Surrogate-model predictions for real and hypothetical materials

Calculations on 51.4ZnO-39.3SnO2-9.3Al2O3 glass (mol%) with ML-r2SCAN meta-GGA (remark: a learned potential made the glass) yield a DC dielectric constant of 13.4. With ML-r2SCAN meta-GGA, we obtain for amorphous Al76B24 oxynitride with 31% N (remark: a learned potential made the glass) a DC dielectric constant of 8.1. With ML-r2SCAN meta-GGA, we obtain for In26Te52Se11S11 glass (remark: a learned potential made the glass) a DC dielectric constant of 25.7. With ML-r2SCAN meta-GGA, we obtain for As53Ge21P5Se21 glass (remark: a learned potential made the glass) a DC dielectric constant of 15.7. With ML-r2SCAN meta-GGA, we obtain for amorphous Hf65Si21Fe14 oxide (remark: a learned potential made the glass) a DC dielectric constant of 14.4. Calculations on amorphous Hf75Al25 oxynitride with 16% N with ML-r2SCAN meta-GGA (remark: a learned potential made the glass) yield a DC dielectric constant of 18.4. Calculations on amorphous Ge35Te32S18Si15 with ML-r2SCAN meta-GGA (remark: a learned potential made the glass) yield a DC dielectric constant of 17.1. With ML-r2SCAN meta-GGA, we obtain for 79SiO2-21HfO2 glass (mol%) (remark: a learned potential made the glass) a DC dielectric constant of 5.40. Calculations on 49.6Al2O3-21.4P2O5-29.1CaO glass (mol%) with ML-r2SCAN meta-GGA (remark: a learned potential made the glass) yield a DC dielectric constant of 7.30. Calculations on 76.4In2O3-18.2MgO-5.5Ga2O3 glass (mol%) with ML-r2SCAN meta-GGA (remark: a learned potential made the glass) yield a DC dielectric constant of 15.4. Calculations on amorphous Hf84Cu11Si5 oxide with ML-r2SCAN meta-GGA (remark: a learned potential made the glass) yield a DC dielectric constant of 18.2. With ML-r2SCAN meta-GGA, we obtain for amorphous Zn60Si25Zr15 oxide (remark: a learned potential made the glass) a DC dielectric constant of 11.8. With ML-r2SCAN meta-GGA, we obtain for 45ZnO-42TeO2-13GeO2 glass (mol%) (remark: a learned potential made the glass) a DC dielectric constant of 14.6. Calculations on amorphous Al52Si19Sr16Zr13 oxide with ML-r2SCAN meta-GGA (remark: a learned potential made the glass) yield a DC dielectric constant of 9.4. Calculations on amorphous As71Ni16Zn13 oxide with ML-r2SCAN meta-GGA (remark: a learned potential made the glass) yield a DC dielectric constant of 9.1. Calculations on 58.9SnO2-16.6Al2O3-18.4SiO2-6.1In2O3 glass (mol%) with ML-r2SCAN meta-GGA (remark: a learned potential made the glass) yield a DC dielectric constant of 11.6. With ML-r2SCAN meta-GGA, we obtain for 79.8SiO2-12.4Al2O3-7.9ZrO2 glass (mol%) (remark: a learned potential made the glass) a DC dielectric constant of 4.95. Calculations on 64PbO-24ZrO2-12TiO2 glass (mol%) with ML-r2SCAN meta-GGA (remark: a learned potential made the glass) yield a DC dielectric constant of 22.0. Calculations on 30.1B2O3-45.2ZnO-17.8CaO-6.8Al2O3 glass (mol%) with ML-r2SCAN meta-GGA (remark: a learned potential made the glass) yield a DC dielectric constant of 8.4. With ML-r2SCAN meta-GGA, we obtain for amorphous Hf41Mg26Si17Cu16 oxide (remark: a learned potential made the glass) a DC dielectric constant of 13.4. With ML-r2SCAN meta-GGA, we obtain for Si0.79Al0.12Y0.09O0.795N0.734 glass (remark: a learned potential made the glass) a DC dielectric constant of 8.0. Calculations on amorphous B57Mo43 oxynitride with 16% N with ML-r2SCAN meta-GGA (remark: a learned potential made the glass) yield a DC dielectric constant of 9.0. Calculations on Si0.61B0.2Y0.19O0.203N1.068 glass with ML-r2SCAN meta-GGA (remark: a learned potential made the glass) yield a DC dielectric constant of 10.5. With ML-r2SCAN meta-GGA, we obtain for 42TeO2-30HfO2-28TiO2 glass (mol%) (remark: a learned potential made the glass) a DC dielectric constant of 19.5. With ML-r2SCAN meta-GGA, we obtain for amorphous Sn55Hf22Zn18In5 oxide (remark: a learned potential made the glass) a DC dielectric constant of 15.7. Calculations on 72.7WO3-11.5Na2O-9.7P2O5-6.1GeO2 glass (mol%) with ML-r2SCAN meta-GGA (remark: a learned potential made the glass) yield a DC dielectric constant of 8.6. With ML-r2SCAN meta-GGA, we obtain for 80.4ZnO-11.7In2O3-7.8GeO2 glass (mol%) (remark: a learned potential made the glass) a DC dielectric constant of 13.1. Calculations on 52.3SnO2-16.3In2O3-31.4SiO2 glass (mol%) with ML-r2SCAN meta-GGA (remark: a learned potential made the glass) yield a DC dielectric constant of 11.8. With ML-r2SCAN meta-GGA, we obtain for 28.2Al2O3-48.7TiO2-23.1HfO2 glass (mol%) (remark: a learned potential made the glass) a DC dielectric constant of 17.0. Calculations on As17Ge13Se41Lu29 glass with ML-r2SCAN meta-GGA (remark: a learned potential made the glass) yield a DC dielectric constant of 16.7. Calculations on 87.2SiO2-6.4B2O3-6.4ZrO2 glass (mol%) with ML-r2SCAN meta-GGA (remark: a learned potential made the glass) yield a DC dielectric constant of 4.11. With ML-r2SCAN meta-GGA, we obtain for 36.3In2O3-29.2Ga2O3-11.5Y2O3-23ZnO glass (mol%) (remark: a learned potential made the glass) a DC dielectric constant of 14.8.